Approximate values from a learned model for real and hypothetical materials.

MgO4Sc2 in Cm
functional: ML-r²SCAN
effective mass of holes: 3.23 m0

monolayer WSi2N4 on NbS2
functional: ML-r2SCAN+rVV10 with HSE06 band edges
remark: this method failed a lab check
electron injection barrier: 2.39 eV

As2Cs2In2O in C2/m
functional: ML-r2SCAN+rVV10
effective mass of holes: 1.05 m0

amorphous Si29Te21Se50
functional: ML-r2SCAN+D3
remark: a learned potential made the glass
formation energy E_f: -0.26 eV/atom

RuSn2Zr6 in P-62m
functional: ML-PBEsol
bulk resistivity at room temperature: 69 micro-ohm cm

Al2S5Zn2 in I4/mmm
functional: ML-r²SCAN
E_form: -0.96 eV/atom

RhO2 on an AlGaN2 (0001) substrate
functional: ML-r2SCAN with HSE06 band edges
remark: this method failed a lab check
electron injection barrier: 1.84 eV

Al3Co–a-Al2O3 interface, with 4.5 interfacial O atoms per nm²
functional: ML-r²SCAN
remark: a learned potential made the glass
work of separation W_sep without relaxation: 2.52 J m⁻²

AgNbO3–SrTiO3 heterointerface, strained to LaAl0.75Sc0.25O3 (001)
functional: an ML model of a dielectric-dependent hybrid + spin-orbit coupling
remark: this method failed a lab check
conduction band step from AgNbO3 to SrTiO3: 0.71 eV

film of trigonal CaO2H2 (0001) on tetragonal CdSnP2 (110)
functional: ML-r2SCAN+rVV10
remark: this method failed a lab check
separation work: 0.28 J m⁻²

Al2IrO6Sc(0001) in R3
functional: ML-r²SCAN
surface formation energy: 1.69 J m⁻²

Ge0.875Sn0.125–AlAs heterointerface, strained to Si (001)
functional: ML-HSE06 + spin-orbit coupling
remark: this method failed a lab check
conduction band step from Ge0.875Sn0.125 to AlAs: -0.11 eV